Output of a DFT surrogate for known or invented materials (not simulated directly):

compound	space group	theory	estimated band gap [eV]
RbNaPtP2	I422, no. 97	ML-HSE	1.08
diamminemagnesium chloride	C2/m, no. 12	ML-HSE	6.43
Ca2ZrSe4	P21/m, no. 11	ML-HSE	2.11
RbSbSiO5	Pna21, no. 33	ML-GW (G0W0 from HSE06)	6.49
VPt9Ga2	P4/mmm	ML-HSE	0.00
MgTa2O5	C2/m, no. 12	ML-HSE	0.82
Fr2KYI6	Fm-3m, no. 225	ML-HSE	4.36
YZn4Sb7P7Ir8	P-1, no. 2	ML-HSE	0.40
Li3LuBr4Cl2	I-4, no. 82	ML-DD-RSH-CAM with spin-orbit coupling	7.55
HgTiTeO6	P-31c, no. 163	ML-HSE	2.88
potassium hydride	Pm-3m, no. 221	ML-HSE	4.26
ZrO(SeO3)	Pnma	ML-DD-RSH-CAM with spin-orbit coupling	6.73
CaZn4O5	P3m1, no. 156	ML-HSE	2.37
Ti3Ni7P4	C2/m, no. 12	ML-HSE	0.00
Na3CuCdMo3O12	Ia-3	ML-HSE	2.60
CsK2ZnH5	I4/mcm, no. 140	ML-HSE	4.14